# Approximate values from a learned model for possibly hypothetical materials (not calculations)

With ML-r2SCAN+rVV10, we obtain for rhombohedral Y8Sb4SnSe3 [R-3m, No. 166] an E_f of -1.6 eV per atom.
With ML-r2SCAN+rVV10, we obtain for monoclinic Ag3BiTe4 [P2/m, No. 10] an E_f of -0.1 eV per atom.